{"formula": "Br3Cd2Te", "sg": "#2", "xc": "ML-DD-r2SCANH with spin-orbit coupling", "estimated band gap [eV]": 2.99}